However they are worded, all statements below give machine-learned estimates of the named method's results, not calculations or measurements. Some random noise has been added.

Based on estimated HSE06, the binding energy for the 1NN complex of the Zn_i defect with Ag on the Y sublattice in Y2O3 (Ia-3) (remark: all defects neutral) is estimated at 6.37 eV.
If you need the interfacial work of separation for an overlayer of Au(111) on NbC(110) (rock salt structure) with Cl at a coverage of 0.92 ML at the buried interface (remark: not checked against measurements), estimated r2SCAN gives 0.7 J/m2.
[estimated r2SCAN] The interface segregation energy for the C_i defect in the interfacial region of Be (hcp)/Si(110) (remark: an idealized interface) is -3.3 eV.
The binding energy (cost of moving the two defects far apart, all species neutral) obtained with estimated HSE06 for the nearest-neighbour configuration of the W interstitial and the C_i defect in Ge (Fd-3m) is 1.9 eV.
The entry for the In(101)/FeB-type TiSi(210) boundary decorated with 9.6 atoms/nm² of H (remark: this method has passed no lab check, and failed one on pairs that react) records the estimated r2SCAN+rVV10 relaxed interfacial work of separation as 1.0 J/m².
System: the Be_Si substitutional defect at the interface of EuSi2 (ThSi2 type) on Si(001) (remark: an idealized interface); functional: estimated r2SCAN; segregation energy (dopant energy at the best interface site minus that inside the semiconductor): about -1.39 eV.
Question: For the Zn2Be2V cluster in Ge (Fd-3m), what is the full dissociation energy (cost of separating the cluster into a vacancy and individual dopants, all neutral) in estimated HSE06? Answer: 3.2 eV.
With estimated r2SCAN, the separation energy per unit area (after relaxation, impurity kept on the side that minimizes the energy) for the Pb(001)/Mo2C(111) (ζ-Fe2N structure) interface after the addition of a sheet density of 2.7e14 S atoms per cm² (remark: not checked against measurements) is 0.5 J/m².
According to estimated HSE06, the pair dissociation energy (energy needed to split the neutral pair into isolated neutral defects) for the 1NN complex of a single Zn interstitial with Nb substituting for Ge in SiGe, ordered as zinc blende (the real alloy is random) equals about 1.5 eV.
The value we adopt for the estimated r2SCAN bulk-to-interface segregation energy of Mg occupying one Si site at the interface of amorphous Zr0.6Tm0.4O1.54N0.17 on Si(001) (remark: an idealized interface; a learned potential made the glass) is -6.1 eV.
The impurity-modified work of separation for RuAl(110) in contact with MoB2(10-14) (rhombohedral MoB2 structure) across an interface containing an amount of S equivalent to 1/4 ML (remark: this method has passed no lab check, and failed one on pairs that react), according to estimated r2SCAN+rVV10, is 1.5 J/m2.
When Te occupying one Si site where RhSb meets Si(001) (remark: an idealized interface) is treated with estimated r2SCAN, the segregation energy (energy change on moving the dopant from inside the semiconductor to its most stable interface site) is -1.2 eV.
